Output of a DFT surrogate for known or invented materials:

crystal  space group  theory  electronic permittivity
Zn4Ni3Ti5O16  Cm  ML-HSE06, on the structure from r²SCAN+U  5.1